Estimated by a model fitted to DFT

estimated HSE predicts that a defect pair of interstitial Cr and Zn at the Ga position in gallium(III) nitride (GaN) has a binding energy E<sub>b</sub> (neutral pair from neutral constituents, positive means attraction) of 3.43 eV.

ML-HSE predicts that a defect pair of Ga at the Cd position and Be at the Cd position in cadmium telluride (CdTe) has a binding energy E<sub>b</sub> (neutral pair from neutral constituents, positive means attraction) of 0.04 eV.